Learned estimates of DFT results for materials that may not exist.

| Formula | Space group | Theory | Predicted band-gap energy [eV] |
|---|---|---|---|
| Bi2O(SeO3)(SeO4) | P2_1/c | ML-HSE06+D3 | 4.35 |
| La3Al2FeO9 | P-3m1 | ML-HSE06 | 3.74 |
| Ca4B6O12S | Cm | ML-DD-r²SCANH with spin-orbit coupling | 7.54 |
| K6Ti3Mo2WN12 | P6_3mc | ML-HSE06 | 2.18 |
| Li2Zr2Rh2TlBi | I-42d | ML-HSE06 | 1.34 |
| HfInBi2 | R-3m | ML-HSE06 | 0.00 |
| InGa5AgS9 | P4/nnc | ML-HSE06 | 0.57 |
| C4H4CdN4O6 | P2_1/c | ML-HSE06 | 4.62 |
| Sr3Pt4Sn4 | Immm | ML-HSE06 | 0.00 |
| orthorhombic EuNiO3 perovskite | - | ML-HSE06 | 0.00 |
| Ba2ZnSbP | P4/nmm | ML-HSE06 | 0.06 |
| Y4InSiO8N | P2_1/c | ML-HSE06 | 4.21 |